Estimates from a network trained on simulations for possibly hypothetical materials (not calculations):

formula	method	interface dipole [eV]
GaAs(110) deposited on YOF(0001)	ML-r2SCAN+rVV10	0.89
Ba₃SiO₅(112) deposited on RbLaSe₂(101̄4)	ML-r2SCAN+rVV10	-2.06
Fm-3m Al(100) on Pnma YCuS2(100)	ML-r2SCAN+rVV10	-0.14
AlAs(110) deposited on Y₂Ti₂O₇(100)	ML-r2SCAN+rVV10	1.01
ErNiSb(110) deposited on PbTe(110)	ML-r2SCAN+rVV10	-0.24
fcc Co(110) deposited on CaSe(100)	ML-r2SCAN+rVV10	1.65
P-3m1 SnS2(0001) on Pcca BiGaO3(001)	ML-r2SCAN+rVV10	-0.05
Ba₂ZrO₄(001) deposited on CdBr₂(0001) [4H polytype]	ML-r2SCAN+rVV10	-0.24
Li₂Te(111) deposited on Na₂O(110)	ML-r2SCAN+rVV10	0.88
perovskite CaSnO₃(010) deposited on TiO₂(100) [P4₂/mnm]	ML-r2SCAN+rVV10	-1.66
AlInP₂(112) [zincblende (110)] deposited on Ba₃V₂O₈(0001)	ML-r2SCAN+rVV10	1.15
SrTa₂O₆(101) deposited on Ge(110)	ML-r2SCAN+rVV10	-1.93
rhombohedral BaTiO₃(112̄0) deposited on ZnF₂(110)	ML-r2SCAN+rVV10	-1.40
SrZnO₂(001) deposited on BaZrN₂(001)	ML-r2SCAN+rVV10	1.38
Ti₂AlC(0001) deposited on cubic ZnS(110)	ML-r2SCAN+rVV10	0.67
IrO₂(110) deposited on cubic LaAlO₃(110)	ML-r2SCAN+rVV10	1.12
ScB₂(101̄1) deposited on GdNbO₄(010)	ML-r2SCAN+rVV10	0.19
hexagonal GaN(101̄0) deposited on PtS₂(0001)	ML-r2SCAN+rVV10	0.19
Pmmn Cu3Al(100) on P-3m1 BaMg2As2(0001)	ML-r2SCAN+rVV10	1.69
LiZn(100) deposited on SrWO₄(101)	ML-r2SCAN+rVV10	1.72
Hf₃AlN(001) deposited on SrBi₂Ta₂O₉(100), coincidence cell 2	ML-r2SCAN+rVV10	-1.75
BiGaO₃(001) deposited on Ba₄As₂O(001)	ML-r2SCAN+rVV10	1.40
Fm-3m NaCl(110) on Ia-3d Gd3Ga5O12(110)	ML-r2SCAN+rVV10	0.19
KAuO₂(010) deposited on TlAsS₂(001)	ML-r2SCAN+rVV10	-1.56